Surrogate-model predictions

Formula & Space group & Case & Method & Remark & Result \\
\hline
wurtzite GaN & - & S_N-Sb_Ga complex & ML-predicted HSE06 & shallow levels aren't counted & position of the +2/+1 level above the VBM 2.87 eV \\
diamond-cubic Ge & - & Bi_Ge-V_Ge complex & estimated HSE06 & shallow levels aren't counted & position of the 0/-1 level above the VBM 0.18 eV \\
alpha-Al2O3 & R-3c & I_O-Ti_Al pair & surrogate HSE06 & shallow levels aren't counted & energy of the +4/+3 transition above the valence band top 0.18 eV \\
monoclinic ZrO2 & - & P-on-O substitution immediately neighbouring In substituting for Zr & ML-HSE06 & shallow levels aren't counted & transition level above valence band (+6/+4) 1.46 eV \\
β-Ga2O3 & - & Si atom occupying a Ga site next to interstitial Mn & estimated HSE06 & shallow levels aren't counted & transition level above valence band (+2/+1) 3.21 eV \\
zincite (ZnO) & - & Si on the Zn sublattice and an interstitial Be atom on neighbouring sites & ML-HSE06 & shallow levels aren't counted & ε(+4/+2) referenced to the valence band edge 2.02 eV \\
zinc-blende SiGe & F-43m & 1NN complex of Ta substituting for Si with one O atom in place of a host Si atom, an ordered alloy & ML-predicted HSE06 & shallow levels aren't counted & 0/-1 level, VBM-referenced 0.69 eV \\
baddeleyite-type HfO2 & - & Cd on Hf's site next to La on Hf's site & ML-predicted HSE06 & shallow levels aren't counted & position of the -1/-3 level above the VBM 1.7 eV \\
silicon & - & single Pt atom replacing Si directly beside the Mn interstitial & ML-HSE06 & shallow levels aren't counted & transition level above valence band (+1/0) 0.67 eV \\
4H-SiC & - & oxygen replacing a carbon atom beside calcium substituting for silicon & ML-predicted HSE06 & shallow levels aren't counted & E(-1/-2) − E_VBM 3.13 eV \\
rutile GeO2 & P42/mnm & nearest-neighbour configuration of Li occupying one Ge site and As substituting for Ge & ML-estimated HSE06 & shallow levels aren't counted & ε(0/-1) − E_V 1.08 eV \\
cubic BN & - & substitutional Si on the B sublattice beside Hf replacing a B atom & ML-HSE06 & shallow levels aren't counted & transition level above valence band (+1/0) 4.3 eV \\